## cubic Cu<sub>6</sub>KO<sub>8</sub>Cl (No. 225)
ML-HSE06 results
predicted band gap: 0.00 eV

## triclinic Ca<sub>2</sub>NiMoO<sub>6</sub> (No. 2)
ML-r2SCAN+U results
predicted band gap: 2.40 eV

## Cd2Ge2SbP3 (C2), (001) surface
ML-r2SCAN results
ionisation energy: 4.69 eV

## tetragonal PtSnO<sub>4</sub> (No. 109)
ML-r2SCAN results
compression modulus: 226 GPa